Estimated by a model fitted to DFT

| crystal | theory | remark | ideal work of separation (W_sep) [J m⁻²] |
|---|---|---|---|
| cubic MgTe2(100)/tetragonal AgYTe2(001) junction | estimated r2SCAN+rVV10 | - | 0.73 |
| orthorhombic ScGe(001)/hexagonal Lu(0001) junction | estimated r2SCAN+rVV10 | - | 2.45 |
| cubic LaPt2(110)/monoclinic ZrSe3(001) junction | estimated r2SCAN+rVV10 | this method failed a lab check: work of separation | 1.6 |
| orthorhombic PtSi(100)/monoclinic CuAl(001) junction | estimated r2SCAN+rVV10 | - | 2.95 |
| Fm-3m Ir(100) on Im-3m Na(100) | estimated r2SCAN+rVV10 | - | 2.04 |
| tetragonal TaNi2(110)/orthorhombic NiSb2(010) junction | estimated r2SCAN+rVV10 | - | 2.57 |
| tetragonal Ta2Ni(110)/cubic Co2MnSn(100) junction | estimated r2SCAN+rVV10 | - | 5.21 |
| Fm-3m Ni(100) on Pnnm RuAs2(101) | estimated r2SCAN+rVV10 | this method failed a lab check: work of separation | 3.25 |
| hexagonal AlTi4N3(0001)/orthorhombic IrGe(011) junction | estimated r2SCAN+rVV10 | - | 4.35 |
| cubic Nb(110)/orthorhombic SrRuO3(100) junction | estimated r2SCAN+rVV10 | - | 3.5 |
| rhombohedral Sr2NBr(10-14)/cubic KMgF3(110) junction | estimated r2SCAN+rVV10 | - | 0.57 |
| cubic CoSi(100)/tetragonal MoB(001) junction | estimated r2SCAN+rVV10 | - | 4.01 |
| tetragonal CuAlTe2(001)/tetragonal Ba2ZrO4(001) junction | estimated r2SCAN+rVV10 | - | 0.46 |
| tetragonal TiAlN2(110) [rock salt (100)]/cubic InAs(100) junction | estimated r2SCAN+rVV10 | this method failed a lab check: work of separation | 1.3 |
| cubic Al(111)/cubic NiMnSb(110) junction | estimated r2SCAN+rVV10 | - | 2.09 |
| hexagonal AlN(0001)A/monoclinic V2O5(001) junction | estimated r2SCAN+rVV10 | - | 1.3 |